* SiO<sub>2</sub>/HfO<sub>2</sub> (amorphous, oxide dipole layer with Po/Zr = 50/50): ML-r²SCAN (remark: a learned potential made the glass; this method failed a lab check; the HfO2 is largely crystalline) V<sub>th</sub> shift -0.679 V
* monolayer PdS2 on Td-MoTe2: ML-r2SCAN+rVV10 with HSE06 band edges (remark: this method failed a lab check) n-type Schottky barrier 0.85 eV
* amorphous Si38S24Te24In14: ML-r2SCAN+rVV10 (remark: a learned potential made the glass) mass density (ρ) 3.79 g cm⁻³
* Zr (space group P6/mmm), dilute S solute: ML-r²SCAN heat of solution with respect to the pure elemental solute -1.43 eV
* Pmn21 WTe2(001) on Pmn21 Cu3PSe4(010): ML-r2SCAN+rVV10 with HSE06 band edges (remark: this method failed a lab check) n-type Schottky barrier 0.47 eV
* O6 Po2 Si1 (space group Pbcn), (100) surface: ML-r²SCAN γ<sub>surf</sub> 0.77 J/m²
* Fd-3m NdMg2(110) on Fm-3m LiF(100): ML-r2SCAN+rVV10 with HSE06 band edges (remark: this method failed a lab check; 4f levels left out) n-type Schottky barrier 4.30 eV
* Br4 F1 (space group C2/m): ML-HSE estimated energy gap 2.15 eV
* Ag1 Pd4 Sc5 (space group P4/mmm): ML-r²SCAN estimated energy gap 0.00 eV
* amorphous HfTiNbLaO<sub>x</sub> (Hf:Ti:Nb:La = 52:22:13:13): ML-r²SCAN (remark: a learned potential made the glass) static k value 22.1
* 1L-WS<sub>2</sub> on a HfTe<sub>2</sub> electrode: ML-r2SCAN+rVV10 unrelaxed W<sub>sep</sub> 0.26 J/m²
* Im-3m Na(100) on I4/mcm SrS2(001), fit 2: ML-r2SCAN+rVV10 (remark: this method failed a lab check) work of interfacial separation 1.85 J/m²
* amorphous Ga–S (38 at.% Ga and 62 at.% S): ML-r²SCAN (remark: a learned potential made the glass) static k value 9.8
* Cr1 Ni3 Si2 Y3 (space group P-62m): ML-r²SCAN bulk modulus B 104 GPa
* amorphous Si92Ta8 at 2.577 g/cm³: ML-r2SCAN+rVV10 (remark: a learned potential made the glass) formation energy relative to the pure elements 0.24 eV per atom
* 1L-PtS<sub>2</sub> on a NiSi<sub>2</sub>(111) electrode: ML-r2SCAN+rVV10 with HSE06 band edges (remark: this method failed a lab check) n-type Schottky barrier 0.93 eV
* Pb2(BO3)Br (space group P321), Si on B's site, in the growth that favours it most: ML-r2SCAN with HSE06 band edges (remark: further charges may be stable) formation energy with the Fermi level at midgap 1.82 eV
* Sc2Cr3O12 (space group Pbcn), I on O's site: ML-HSE (remark: further charges may be stable) (0/-) CTL above the VBM 3.79 eV
* gallium tantalate (GaTaO<sub>4</sub>) (space group Pbcn), neutral Ga vacancy, Ga-rich: ML-r²SCAN defect formation enthalpy ΔH<sub>f</sub> 9.49 eV
* Cu2SiS3 (space group Cc), P on Si's site: ML-HSE (remark: further charges may be stable) (0/-) CTL above the VBM 1.08 eV
* Cu1 Mg1 O4 V1 (space group Cmcm), (061) surface: ML-r²SCAN γ<sub>surf</sub> 0.75 J/m²
* Si(111) covered by Sc<sub>5</sub>Si<sub>3</sub>, with Pd segregation: ML-r2SCAN with HSE06 band edges (remark: this method failed a lab check) n-type Schottky barrier 0.26 eV
* YOF(0001) [R-3m]/CaGa<sub>2</sub>As<sub>2</sub>(10-14) [R-3m] junction: ML-r2SCAN+rVV10 (remark: this method failed a lab check) work of interfacial separation 0.43 J/m²
* MoTe<sub>2</sub>(0001) [P6<sub>3</sub>/mmc]/MgGeP<sub>2</sub>(001) [I-42d] junction: ML-r2SCAN+rVV10 (remark: this method failed a lab check) work of interfacial separation 0.33 J/m²
* C<sub>2</sub>H<sub>4</sub>N<sub>12</sub> (space group P2<sub>1</sub>/c), H on the C site, in the growth that favours it most: ML-r2SCAN with HSE06 band edges (remark: further charges may be stable) formation energy with the Fermi level at midgap 1.28 eV
* double perovskite La<sub>2</sub>MgHfO<sub>6</sub>: ML-PBE0 high-frequency dielectric constant ε<sub>∞</sub> 4.08
* Sn-ended Ti<sub>2</sub>SnC(0001)/Cd(0001) interface: ML-r2SCAN+rVV10 (remark: this method failed a lab check) work of separation (WoS) 1.20 J/m²
* Er3Cr4SbH24 (space group P21/c): ML-r²SCAN effective mass of holes 8.1 m_e
* BL LuHBr<sub>2</sub>: ML-r2SCAN+rVV10 (remark: this method failed a lab check) interlayer separation energy 0.217 J/m²
* amorphous Ge–Si–Te–Se (23 at.% Ge, 9 at.% Si, 47 at.% Te and 21 at.% Se): ML-r2SCAN+D3 (remark: a learned potential made the glass) estimated bandgap without tail states 1.13 eV
* Ca1 Pd1 Zn3 (space group I4mm): ML-r²SCAN ΔE<sub>f</sub> -0.41 eV per atom
* amorphous Hf64Ba29Ti7 oxide: ML-r2SCAN+rVV10 (remark: a learned potential made the glass) mass density (ρ) 7.55 g cm⁻³